Predictions of a model fitted to DFT for known or invented materials (not first-principles results)

| Compound | Symmetry | Case | Theory | E_vac − E_VBM [eV] |
|---|---|---|---|---|
| Mg3Be3Zn6Se4S8(110) surface | No. 121 | - | ML-r²SCAN | 6.39 |
| LuLaO3(10-14) surface | No. 167 | - | ML-r²SCAN+rVV10 | 5.54 |
| Th(TeO3)2(11-1) surface | No. 14 | - | ML-r²SCAN+rVV10 | 6.35 |
| SrFeSbO5(001) surface | No. 2 | - | ML-r²SCAN | 5.19 |
| La3SiO2N3(101) surface | No. 42 | - | ML-r²SCAN+rVV10 | 3.76 |
| Zr2N2S | P-3m1 | (0001) surface | ML-r²SCAN | 6.65 |
| Fr4La9Th5Ga3O30(001) surface | No. 19 | - | ML-r²SCAN+rVV10 | 3.70 |
| Cs2Mg2TeO6(001) surface | No. 12 | - | ML-r²SCAN | 2.16 |
| RbSbAsSe4(102) surface | No. 2 | - | ML-r²SCAN | 4.92 |
| Sr3Ga3SbSi2O14(10-10) surface | No. 150 | - | ML-r²SCAN | 6.17 |
| C10H12AgN3O6 | P-1 | (010) surface | ML-r²SCAN | 5.44 |
| Cs2SrTe2(010) surface | No. 72 | - | ML-r²SCAN+rVV10 | 3.95 |